Estimates, from a fitted model

For each compound: ML-estimated shear modulus [GPa]; ML-estimated volume per atom [Å³]; ML-estimated formation enthalpy [eV per atom]
Mo₂AlB₂ is 157, 11.04, -0.48
Zr₂.₄₂Ni₂Sn₀.₅₈ is 53, 17.55, -0.58
Fe₂.₉₂₅Ca₀.₀₂₀₃Sr₀.₀₆₀₇Mg₀.₀₆₉Al₁.₉Si₃O₁₂ (space group Ia-3d) is 94, 9.62, -2.8
Bi₆HgO₁₀ is 27.4, 16.50, -1.1
N₂Ti is 194, 8.62, -1.1
Si0.25Ge0.75O2 is 36.4, 12.71, -2.3
ZrTa₂ is 34.1, 20.0, -0.05
Cr₂PtC is 101, 11.23, -0.21